Learned estimates of DFT results for known or invented materials.

[ML-r2SCAN+rVV10] amorphous Al38B33Si19Y10 oxide (remark: a learned potential made the glass): modulus of elasticity in tension = 82 GPa
[ML-r2SCAN+rVV10] Ir(100)/single-layer HfSe2 contact: unrelaxed W_sep = 1.5 J m⁻²
[ML-r2SCAN+rVV10] Ti0.65Te0.22Al0.13Ox glass (remark: a learned potential made the glass): formation energy E_f = -2.8 eV per atom
[ML-r2SCAN+rVV10 with HSE06 band edges] Zr(0001) [P63/mmc]/Li2Te(110) [Fm-3m] (remark: this method failed a lab check): electron barrier height = 0.6 eV